ML-r2SCAN meta-GGA predicts that a dilute Hf impurity in alpha-Cr has a heat of solution from its element of 1.44 eV.
ML-r2SCAN meta-GGA gives a dilute Ge impurity in cubic Mn in I-43m, No. 217 a heat of solution from its element of -0.69 eV.
ML-r2SCAN meta-GGA predicts that a dilute N impurity in cubic Ir in Fm-3m, No. 225 has a heat of solution from its element of 2.82 eV.
ML-r2SCAN meta-GGA gives a dilute In impurity in bcc Al a heat of solution from its element of 0.83 eV.
ML-r2SCAN meta-GGA predicts that a dilute Ru impurity in Mo has a heat of solution from its element of 0.60 eV.
ML-r2SCAN meta-GGA gives a dilute Sn impurity in cubic Zn in Im-3m, No. 229 a heat of solution from its element of 0.88 eV.
ML-r2SCAN meta-GGA predicts that a dilute Ge impurity in tetragonal Sn in I41/amd, No. 141 has a heat of solution from its element of 0.47 eV.
ML-r2SCAN meta-GGA predicts that a dilute Se impurity in Pt has a heat of solution from its element of 1.38 eV.
ML-r2SCAN meta-GGA predicts that a dilute Sr impurity in tetragonal Pd in I41/amd, No. 141 has a heat of solution from its element of -0.84 eV.
ML-r2SCAN meta-GGA predicts that a dilute Zn impurity in cubic Cu in Im-3m, No. 229 has a heat of solution from its element of -0.23 eV.
ML-r2SCAN meta-GGA predicts that a dilute Hf impurity in hexagonal Re in P63/mmc, No. 194 has a heat of solution from its element of 0.28 eV.